Surrogate-model predictions

Calculations on NbB2(10-11) grown on ZnO(10-10) with ML-r2SCAN+rVV10 (remark: this method failed a lab check: work of separation) yield a work of separation of 1.5 J/m². With ML-r2SCAN+rVV10, we obtain for Re(10-10) grown on KAs(001) (remark: this method failed a lab check: work of separation) a work of separation of 0.9 J/m². With ML-r2SCAN+rVV10, we obtain for a Re(0001)/SiO2(110) (rutile structure) stack (remark: this method failed a lab check: a work of adhesion's change between two substrates) a work of separation of 1.2 J/m². With ML-r2SCAN+rVV10, we obtain for Pt2Ge(11-21) grown on ScAuSn(110) (remark: this method failed a lab check: work of separation) a work of separation of 2.8 J/m². With ML-r2SCAN+rVV10, we obtain for CaGa2As2(10-14) grown on TlF(100) a work of separation of 0.3 J/m². Calculations on TaB2(0001) grown on Rb2SnCl6(111) with ML-r2SCAN+rVV10 (remark: this method failed a lab check: work of separation) yield a work of separation of 1.6 J/m². With ML-r2SCAN+rVV10, we obtain for a K(110)/VB(111) (CrB type) stack (remark: this method has passed no lab check, and failed one on pairs that react) a work of separation of 1.1 J/m². With ML-r2SCAN+rVV10, we obtain for a Ce(111)/TaN(110) (rock salt structure) stack (remark: this method has passed no lab check, and failed one on pairs that react) a work of separation of 3.9 J/m².